Crystal, Space group, Method, η_max of an ideal 0.5 μm thick solar cell (direct transitions only) [%]
Zn2Zr2SnO7, P1, ML-r2SCAN shifted to the HSE06 gap, 0.6